Values estimated by a neural network for real and hypothetical materials (not calculations).

| Compound | Space group | Functional | Valence spin splitting [meV] |
|---|---|---|---|
| Ba6Al3GaAs3P5 | P21/c | ML-r²SCAN with spin–orbit coupling | 0.00 |
| TlZn3Sb2Br3 | Pbcm, orthorhombic | ML-r²SCAN with spin–orbit coupling | 0.00 |
| Y3LuO4F4 | Pmma, orthorhombic | ML-r²SCAN with spin–orbit coupling | 0.00 |
| BaLi6Cd3Pb2I18 | R3, rhombohedral | ML-r²SCAN with spin–orbit coupling | 14.62 |
| Hg5Al2S8 | I-4m2, tetragonal | ML-r²SCAN with spin–orbit coupling | 4.53 |
| Ba2SnAsP | P2_1/m, monoclinic | ML-r²SCAN with spin–orbit coupling | 0.00 |
| KCa2CeO6 | R3 | ML-r²SCAN with spin–orbit coupling | 26.48 |
| RbBa2H5Pd2 | P1 | ML-r²SCAN with spin–orbit coupling | 17.06 |
| K2SnBr5F | P4_2/mcm, tetragonal | ML-r²SCAN with spin–orbit coupling | 0.00 |
| ordered La2Hf0.5Ti1.5O7 | Pc, monoclinic | ML-r²SCAN with spin–orbit coupling | 0.48 |
| orthorhombic TeF6 | - | ML-r²SCAN with spin–orbit coupling | 0.00 |
| ordered KRb0.5Na0.5BeF4 | P3m1, trigonal | ML-r²SCAN with spin–orbit coupling | 0.17 |
| Cs3Sb | Fm-3m | ML-r²SCAN with spin–orbit coupling | 0.00 |
| BaSrMgSO6 | F-43m, cubic | ML-r²SCAN with spin–orbit coupling | 0.00 |
| KNaScInO4 | P2_1/m, monoclinic | ML-r²SCAN with spin–orbit coupling | 0.00 |
| CuCoS2 | R-3m | ML-r²SCAN with spin–orbit coupling | 0.00 |